These calculated values have been blurred a little, so none is exact

Within approximate hybrid DFT (HSE06), Ge(i) diffusion in cubic Y3Al5O12 (YAG) (Ia-3d, no. 230) (garnet, q = +4) (remark: r2SCAN's barrier changed by -0.59 eV from the smaller supercell to the larger, so it may not be converged in the cell's size; In r2SCAN a form with the displaced host atom further from the guest, or the host further rearranged, lies up to 0.6 eV below the lowest compact form) is found to have a migration barrier (in all three dimensions) of 1.32 eV.